W2C(111)–Li(110) interface / ML-r2SCAN+rVV10 (remark: this method failed a lab check) / ideal work of separation 2.49 J m⁻²